formula & symmetry & theory & conduction spin splitting [meV] \\
\hline
triclinic C12H8P8 & P-1 & ML-r2SCAN with spin–orbit coupling & 0.0 \\
CrP3O9 & Cc & ML-r2SCAN with spin–orbit coupling & 0.1 \\
hexagonal Rb2In2As2O & P63/mmc & ML-r2SCAN with spin–orbit coupling & 0.0 \\
Ca2YNpGaBN6 & P-1 & ML-r2SCAN with spin–orbit coupling & 0.0 \\
Cs5Bi6As4Br35 & C2/m & ML-r2SCAN with spin–orbit coupling & 0.0 \\
triclinic KNa2AlS3 & P-1 & ML-r2SCAN with spin–orbit coupling & 0.0 \\
triclinic K2Rb4Se3Br6F12 & P1 & ML-r2SCAN with spin–orbit coupling & 5.4 \\
monoclinic ordered TlSe0.5S1.5 & Cc & ML-r2SCAN with spin–orbit coupling & 51.0 \\
LiH5C3O4 & P21/c & ML-r2SCAN with spin–orbit coupling & 0.0 \\
monoclinic CdGa2Te3Br & Cm & ML-r2SCAN with spin–orbit coupling & 10.8 \\
KSr2SbTe2Se2 & C2/m & ML-r2SCAN with spin–orbit coupling & 0.0 \\
monoclinic C14H12CdN4O5Se2 & C2/c & ML-r2SCAN with spin–orbit coupling & 0.0 \\
C8N4S3 & P21/c & ML-r2SCAN with spin–orbit coupling & 0.0 \\
ZrTiSeSO10 & P-1 & ML-r2SCAN with spin–orbit coupling & 0.0 \\
monoclinic In4AsP3Se8O8 & P21/m & ML-r2SCAN with spin–orbit coupling & 0.0 \\
Tl2ZrSe3 & P21/m & ML-r2SCAN with spin–orbit coupling & 0.0 \\
rhombohedral N18H26 & R3m & ML-r2SCAN with spin–orbit coupling & 0.0 \\
monoclinic Cu3Pa2O8 & C2/m & ML-r2SCAN with spin–orbit coupling & 0.0 \\
monoclinic BiAs3O9 & P21/m & ML-r2SCAN with spin–orbit coupling & 0.0 \\
rhombohedral K3La2ScTiS8 & R-3m & ML-r2SCAN with spin–orbit coupling & 0.0 \\
monoclinic Bi10Te6O9 & C2/m & ML-r2SCAN with spin–orbit coupling & 0.0 \\
monoclinic CsKRb3Na3Dy8S16 & Cc & ML-r2SCAN with spin–orbit coupling & 0.0 \\
tetragonal Ag4IBr2Cl & I-42m & ML-r2SCAN with spin–orbit coupling & 0.1 \\
rhombohedral AlTl3Ga14O24 & R3c & ML-r2SCAN with spin–orbit coupling & 7.8 \\
rhombohedral Ge3Ir2Te3 & R-3 & ML-r2SCAN with spin–orbit coupling & 0.0 \\
Ca3MgV2N6 & P-3m1 & ML-r2SCAN with spin–orbit coupling & 0.0 \\
tetragonal Ba16Zr7RuO32 & P4/mmm & ML-r2SCAN with spin–orbit coupling & 0.0 \\
monoclinic FrNbOCl4 & C2 & ML-r2SCAN with spin–orbit coupling & 0.4 \\
triclinic C11H10N2O2S2 & P-1 & ML-r2SCAN with spin–orbit coupling & 0.0 \\
orthorhombic Sr4Po3S & Pmmm & ML-r2SCAN with spin–orbit coupling & 0.0 \\
rhombohedral Cs3Tl2Br9 & R-3c & ML-r2SCAN with spin–orbit coupling & 0.0 \\
Li6PbZnF12 & R-3 & ML-r2SCAN with spin–orbit coupling & 0.0 \\